Neural-network predictions

RbLaGeSe4 [P21], at 300 K | ML-r²SCAN+rVV10 | κ_lat (grain size 100 nm) 0.5 W m-1 K-1
GaV2Ge2 [Cmce, no. 64] | ML-r²SCAN | cohesive energy (E_coh) 4.2 eV atom⁻¹